Estimated by a model fitted to DFT

[estimated HSE06] alpha-quartz SiO2, pair made of an O vacancy and a Fe interstitial defect (V_O–Fe_i): complex binding energy (V_O[1-] + Fe_i[1-] → (V_O-Fe_i)[2-], energy released on pairing) = 1.17 eV
[ML-predicted HSE06] 4H-SiC, pair made of In replacing Si and a Cr interstitial defect (In_Si–Cr_i): complex binding energy (In_Si[1-] + Cr_i[0] → (In_Si-Cr_i)[1-], energy released on pairing) = 0.27 eV
[surrogate HSE06] monoclinic HfO2 (space group P2_1/c, monoclinic), pair made of Nb replacing Hf and Re replacing Hf (NbHf–ReHf): complex binding energy (EF at the CBM, energy released on pairing) = -0.25 eV
[surrogate HSE06] rhombohedral LaAlO3 (space group R-3c, rhombohedral), pair made of Mg replacing La and a Ni interstitial defect (Mg_La–Ni_i): complex binding energy (Mg_La[1-] + Ni_i[1+] → (Mg_La-Ni_i)[0], energy released on pairing) = 1.09 eV
[estimated HSE06] B3 AlAs, pair made of a Cr interstitial defect and a Ni interstitial defect (Cr_i–Ni_i): complex binding energy (Cr_i[0] + Ni_i[0] → (Cr_i-Ni_i)[0], energy released on pairing) = 0.4 eV
[estimated HSE06] wurtzite AlN (space group P6_3mc, hexagonal), pair made of C replacing Al and Sr replacing Al (CAl–SrAl): complex binding energy (C_Al[1+] + Sr_Al[0] → (C_Al-Sr_Al)[1+], energy released on pairing) = 1.39 eV
[estimated HSE06] beta-Si3N4, pair made of In replacing Si and Ti replacing Si (InSi–TiSi): complex binding energy (In_Si[1-] + Ti_Si[0] → (In_Si-Ti_Si)[1-], energy released on pairing) = 0.03 eV
[ML-predicted HSE06] α-Al2O3, pair made of Ta replacing Al and a Ni interstitial defect (Ta_Al–Ni_i): complex binding energy (neutral pair from neutral constituents, energy released on pairing) = 1.16 eV
[surrogate HSE06] ZrSiO4 (space group I41/amd), Cl on O's site next to interstitial Mn: complex binding energy (Cl_O[1+] + Mn_i[4+] → (Cl_O-Mn_i)[5+], energy released on pairing) = -1.38 eV
[ML-estimated HSE06] anatase TiO2 (space group I4_1/amd, tetragonal), pair made of Mg replacing Ti and a F interstitial defect (Mg_Ti–F_i): complex binding energy (EF at midgap, energy released on pairing) = 0.09 eV
[ML-predicted HSE06] baddeleyite (ZrO2), pair made of Y replacing Zr and a Cl interstitial defect (Y_Zr–Cl_i): complex binding energy (Y_Zr[1-] + Cl_i[1+] → (Y_Zr-Cl_i)[0], energy released on pairing) = 0.58 eV
[ML-estimated HSE06] InGaZnO4 (space group P2/m, monoclinic), pair made of F replacing O and Mn replacing Zn (FO–MnZn), an ordered alloy: complex binding energy (EF at the VBM, energy released on pairing) = -0.91 eV
[surrogate HSE06] cubic BN, pair made of C replacing N and Ti replacing B (CN–TiB): complex binding energy (neutral pair from neutral constituents, energy released on pairing) = 3.87 eV
[estimated HSE06] zinc-blende InP (space group F-43m), Cd on In's site next to Ti on In's site: complex binding energy (Cd_In[1-] + Ti_In[1+] → (Cd_In-Ti_In)[0], energy released on pairing) = 0.34 eV
[ML-estimated HSE06] rutile GeO2 (space group P42/mnm), Al on Ge's site next to interstitial K: complex binding energy (EF at midgap, energy released on pairing) = 0.56 eV
[ML-estimated HSE06] wurtzite ZnO, pair made of a F interstitial defect and a native Zn interstitial (F_i–Zn_i): complex binding energy (EF at the VBM, energy released on pairing) = 0.56 eV
[estimated HSE06] diamond cubic Si (space group Fd-3m), interstitial Cl next to interstitial vanadium (V, which isn't a vacancy): complex binding energy (Cl_i[1+] + vanadium_i[0] → (Cl_i-vanadium_i)[1+], energy released on pairing) = 1.07 eV
[surrogate HSE06] hexagonal La2O3, pair made of K replacing La and Ta replacing La (KLa–TaLa): complex binding energy (K_La[2-] + Ta_La[2-] → (K_La-Ta_La)[4-], energy released on pairing) = -0.15 eV
[estimated HSE06] 2H-MoS2 (space group P6_3/mmc, hexagonal), pair made of Mg replacing Mo and Mn replacing Mo (MgMo–MnMo): complex binding energy (Mg_Mo[2-] + Mn_Mo[0] → (Mg_Mo-Mn_Mo)[2-], energy released on pairing) = 0.75 eV
[surrogate HSE06] MgO (space group Fm-3m, cubic), pair made of Sb replacing Mg and Sc replacing Mg (SbMg–ScMg): complex binding energy (Sb_Mg[1-] + Sc_Mg[0] + e⁻ → (Sb_Mg-Sc_Mg)[2-], energy released on pairing) = 0.85 eV
[ML-estimated HSE06] beta-Ga2O3 (space group C2/m), Nb on Ga's site next to interstitial Mn: complex binding energy (Nb_Ga[1+] + Mn_i[1+] → (Nb_Ga-Mn_i)[2+], energy released on pairing) = -0.2 eV
[surrogate HSE06] C-type Sc2O3, pair made of Cu replacing Sc and a Ni interstitial defect (Cu_Sc–Ni_i): complex binding energy (Cu_Sc[0] + Ni_i[3+] → (Cu_Sc-Ni_i)[3+], energy released on pairing) = 1.06 eV
[ML-estimated HSE06] sphalerite-type CdTe, pair made of Al replacing Cd and P replacing Te (AlCd–PTe): complex binding energy (Al_Cd[1+] + P_Te[1-] → (Al_Cd-P_Te)[0], energy released on pairing) = 0.56 eV
[ML-estimated HSE06] wurtzite BeO (space group P63mc), Cl on O's site next to Li on Be's site: complex binding energy (Cl_O[1-] + Li_Be[1-] → (Cl_O-Li_Be)[2-], energy released on pairing) = -0.06 eV